Machine-learning estimates, not calculations

Q: What does ML-r2SCAN+rVV10 give for cubic CaS(100) on top of rhombohedral NaLuS2(10-14)?
A: The work of separation per unit area is 1.22 J m-2.

Q: What does ML-r2SCAN+rVV10 give for R-3c NdAlO3(11-20) on I41/amd TiO2(101)?
A: The work of separation per unit area is 1.27 J m-2.

Task: estimate the ML-r2SCAN+rVV10 result for hexagonal PtSn(10-10) on top of tetragonal PdHg(110).
Answer: work of separation per unit area 1.72 J m-2

Task: estimate the ML-r2SCAN+rVV10 result for P6/mmm LaGa2(0001) on Fm-3m Al(111).
Answer: work of separation per unit area 2.12 J m-2

Q: What does ML-r2SCAN+rVV10 give for Fm-3m VH2(111) on Fd-3m MgCu2(100)?
A: The work of separation per unit area is 2.05 J m-2.

Task: estimate the ML-r2SCAN+rVV10 result for Cd(0001) on ZnTiO3(10−14) (ilmenite structure) (remark: this method failed a lab check: a work of adhesion's change between two substrates).
Answer: interface separation energy 0.6 J m-2

Q: What does ML-r2SCAN+rVV10 give for cubic ScAl3(110) on top of α-Ti2Se(010)?
A: The work of separation per unit area is 2.28 J m-2.

Q: What does ML-r2SCAN+rVV10 give for cubic ZrN(100) on top of tetragonal PtS(001) (remark: this method failed a lab check: work of separation)?
A: The work of separation per unit area is 1.94 J m-2.

Task: estimate the ML-r2SCAN+rVV10 result for cubic YPt3(111) on top of cubic TiN(100).
Answer: work of separation per unit area 2.19 J m-2

Task: estimate the ML-r2SCAN+rVV10 result for I4/mcm Nb5Si3(100) on Pm-3m YAg(100).
Answer: work of separation per unit area 3.16 J m-2

Q: What does ML-r2SCAN+rVV10 give for hexagonal ZrB2(10-11) on top of cubic ZrRu(110)?
A: The work of separation per unit area is 4.55 J m-2.

Task: estimate the ML-r2SCAN+rVV10 result for Fm-3m Co2FeAl(110) on P-4m2 AlGaAs2(112) [zincblende (110)] (remark: this method failed a lab check: work of separation).
Answer: work of separation per unit area 2.27 J m-2

Task: estimate the ML-r2SCAN+rVV10 result for tetragonal TiAl3(001) on top of B1 HoN(100) (remark: this method failed a lab check: work of separation).
Answer: work of separation per unit area 2.02 J m-2

Q: What does ML-r2SCAN+rVV10 give for orthorhombic NaAlF4(010) on top of orthorhombic YAlO3(100)?
A: The work of separation per unit area is 0.86 J m-2.

Task: estimate the ML-r2SCAN+rVV10 result for body-centered cubic W(110) on top of antifluorite Rh2P(111).
Answer: work of separation per unit area 3.83 J m-2

Q: What does ML-r2SCAN+rVV10 give for cubic PmPo(100) on top of MgCu2-type HfMo2(110)?
A: The work of separation per unit area is 2.35 J m-2.

Task: estimate the ML-r2SCAN+rVV10 result for P-31m Ta2N(0001) on P63/mmc Hf3Al3C5(0001).
Answer: work of separation per unit area 3.88 J m-2

Task: estimate the ML-r2SCAN+rVV10 result for proustite Ag3AsS3(11-20) on top of cubic Ge(100).
Answer: work of separation per unit area 1.14 J m-2

Task: estimate the ML-r2SCAN+rVV10 result for hexagonal LaCu2(10-10) on top of rhombohedral NaRhO2(10-14) (remark: this method failed a lab check: work of separation).
Answer: work of separation per unit area 2.6 J m-2

Task: estimate the ML-r2SCAN+rVV10 result for I-42d CuInS2(101) on I-42d CuGaS2(103).
Answer: work of separation per unit area 1.06 J m-2

Q: What does ML-r2SCAN+rVV10 give for tetragonal TiSb2(110) on top of hexagonal Cr2AlC(0001)?
A: The work of separation per unit area is 3.67 J m-2.

Q: What does ML-r2SCAN+rVV10 give for orthorhombic BeSiN2(010) on top of orthorhombic Mg2SiO4(010)?
A: The work of separation per unit area is 1.99 J m-2.

Task: estimate the ML-r2SCAN+rVV10 result for cubic Fe4N(110) on top of tetragonal Mo3B2(110).
Answer: work of separation per unit area 5.27 J m-2

Task: estimate the ML-r2SCAN+rVV10 result for β-Ta2N(0001) on top of monoclinic TaSb2(001).
Answer: work of separation per unit area 4.37 J m-2

Q: What does ML-r2SCAN+rVV10 give for cubic FeRh(110) on top of rhombohedral ZnTiO3(10-14) (remark: this method failed a lab check: work of separation)?
A: The work of separation per unit area is 2 J m-2.

Task: estimate the ML-r2SCAN+rVV10 result for Cmcm Pd3S(001) on P63/mcm Ti5Si3(10-11).
Answer: work of separation per unit area 4.28 J m-2

Task: estimate the ML-r2SCAN+rVV10 result for the Re(0001)/B-ended YB2(0001) interface (remark: this method has passed no lab check, and failed one on pairs that react).
Answer: interface separation energy 6.2 J m-2

Task: estimate the ML-r2SCAN+rVV10 result for cubic BaNbO3(110) on top of 2H delafossite AgAlO2(10-10) (remark: this method failed a lab check: work of separation).
Answer: work of separation per unit area 0.94 J m-2

Task: estimate the ML-r2SCAN+rVV10 result for cubic ZnSe(110) on top of tetragonal BaTe2(112).
Answer: work of separation per unit area 0.5 J m-2

Q: What does ML-r2SCAN+rVV10 give for hexagonal YGa2(10-11) on top of cubic PbTe(111) (remark: this method failed a lab check: work of separation)?
A: The work of separation per unit area is 0.95 J m-2.

Task: estimate the ML-r2SCAN+rVV10 result for orthorhombic SnS(100) on top of trigonal Ag2BaS2(10-11).
Answer: work of separation per unit area 0.46 J m-2

Q: What does ML-r2SCAN+rVV10 give for cubic Mg2Sn(111) on top of wurtzite-derived Zn2PN3(100)?
A: The work of separation per unit area is 1.11 J m-2.